{"compound": "Cs6US6", "space_group": "R-3, No. 148", "method": "ML-r2SCAN+rVV10", "heat of formation [eV/atom]": -1.50}
{"compound": "Fe3AlB4", "space_group": "Pmmm, No. 47", "method": "ML-r²SCAN", "orientation-averaged linear expansion coefficient α(300 K) [10⁻⁶/K]": 7.6}
{"compound": "Mg2TiB4", "space_group": "R-3m, No. 166", "method": "ML-r²SCAN", "plasma energy ħω_p [eV]": 4.13}
{"compound": "Er5Si3–Si(100) interface, with B segregated at the interface", "method": "ML-r2SCAN with HSE06 band edges", "remark": "this method failed a lab check; 4f levels left out", "Schottky barrier height for electrons [eV]": 0.23}
{"compound": "Pd7Zn4Hg(1-21) surface", "space_group": "P-1, No. 2", "method": "ML-RPBE", "workfunction [eV]": 4.55}
{"compound": "DyCuAu5", "space_group": "P4/mmm, No. 123", "method": "ML-LDA", "B0 [GPa]": 151}
{"compound": "interface between crystalline AgPbN2 and HfO2, with 7 O/nm² at the interface", "method": "ML-r²SCAN", "remark": "a learned potential made the glass", "unrelaxed work of separation [J m⁻²]": 2.65}
{"compound": "CrN(100)/SrP(10-10) interface", "method": "ML-r2SCAN+rVV10", "remark": "this method failed a lab check", "separation work [J m⁻²]": 1.25}
{"compound": "Si0.6875Ge0.3125/Si0.59375Ge0.40625, (110) orientation, at the in-plane lattice constant of GaAs", "method": "ML-HSE06 + SOC", "remark": "this method failed a lab check", "CBO (second layer relative to the first layer) [eV]": 0.06}
{"compound": "amorphous ZrHfLaOxNy (Zr:Hf:La = 61:28:11, O:N = 85:15)", "method": "ML-r2SCAN+rVV10", "remark": "a learned potential made the glass", "volumetric mass density [g/cm³]": 6.75}
{"compound": "Na2NiO2", "space_group": "P-1, No. 2", "method": "ML-r2SCAN+U", "B0 [GPa]": 62}
{"compound": "Zn2Sn2AsP3(10-1) surface", "space_group": "C2, No. 5", "method": "ML-r²SCAN", "IP [eV]": 5.29}
{"compound": "Hf3Ta3VN3", "space_group": "P31, No. 144", "method": "ML-r²SCAN", "plasma energy ħω_p [eV]": 2.76}
{"compound": "CsGeC9S2(010) surface", "space_group": "P2/m, No. 10", "method": "ML-r2SCAN+rVV10", "specific surface energy [J m⁻²]": 0.18}
{"compound": "PbBi2Nb2O9", "space_group": "I4/mmm", "system": "(101) surface", "method": "ML-r2SCAN+rVV10", "IP [eV]": 5.73}
{"compound": "KNaReH9", "space_group": "Pnma, No. 62", "method": "ML-r²SCAN", "B0 [GPa]": 21.9}
{"compound": "Sb2Te2S(0001) surface", "space_group": "R-3m, No. 166", "system": "from the bulk band edges", "method": "ML-r2SCAN+rVV10", "IP [eV]": 4.63}
{"compound": "AgRhS2", "space_group": "P21/m", "system": "Ag migration by the interstitial mechanism, charge: 2, path: the easiest", "method": "ML-HSE06 on a learned potential's paths", "migration energy ΔEm [eV]": 0.25}
{"compound": "CsLi2Sc3Te6", "space_group": "C2/m, No. 12", "method": "ML-r²SCAN", "effective mass of holes [mₑ]": 0.40}
{"compound": "SrZr2N2S2", "space_group": "Immm", "system": "(121) surface, from the bulk band edges", "method": "ML-r²SCAN", "IP [eV]": 4.92}
{"compound": "MgTi2V2N5", "space_group": "C2/m, No. 12", "method": "ML-r²SCAN", "estimated band gap [eV]": 0.00}
{"compound": "β-Al0.5In0.5GaO3/β-Al1.25In0.5Ga0.25O3, (001) orientation, at the in-plane lattice constant of β-Al1.5In0.5O3", "method": "an ML model of a dielectric-dependent hybrid + SOC", "remark": "this method failed a lab check", "VBO (first layer relative to the second layer) [eV]": 0.36}
{"compound": "Sr2Ni4InGe3", "space_group": "P-4m2, No. 115", "method": "ML-r²SCAN", "plasma energy ħω_p [eV]": 4.36}
{"compound": "Cu2RuBr6", "space_group": "P21/c, No. 14", "method": "ML-r2SCAN+rVV10", "estimated band gap [eV]": 0.10}